Task: estimate the ML-r2SCAN result for Si₄InSb (space group #12).
Answer: Drude plasma frequency 2.2 eV

Task: estimate the ML-r2SCAN result for Mg6Ge2N (space group Fm-3m).
Answer: Drude plasma frequency 3.6 eV

Task: estimate the ML-r2SCAN result for CuS (space group #194).
Answer: Drude plasma frequency 3.5 eV

Task: estimate the ML-r2SCAN+rVV10 with HSE06 band edges result for an I4/mmm Ba₃In₂O₆(001)/F4̄3m GaP(110) junction.
Answer: valence band offset ΔE_v (positive if lower in GaP) -1.3 eV

Task: estimate the ML-r2SCAN+rVV10 result for amorphous La57Zr23Nb20 oxide (remark: a learned potential made the glass).
Answer: density 5.8 g/cm³

Task: estimate the ML-r2SCAN result for Sr2Mg3Ta5Pt5 (space group I4mm).
Answer: predicted band gap 0.0 eV

Q: What does ML-r2SCAN give for Ag₃Au₃In (space group #8)?
A: The K_0 is 115 GPa.

Q: What does an ML model of a dielectric-dependent hybrid with spin–orbit coupling give for a LaScO₃/Sr₀.₅Ca₀.₅Sn₀.₂₅Ti₀.₇₅O₃ heterostructure on SrTiO₃(001) (remark: this method failed a lab check)?
A: The valence band offset ΔE_v (positive if lower in Sr₀.₅Ca₀.₅Sn₀.₂₅Ti₀.₇₅O₃) is 0.2 eV.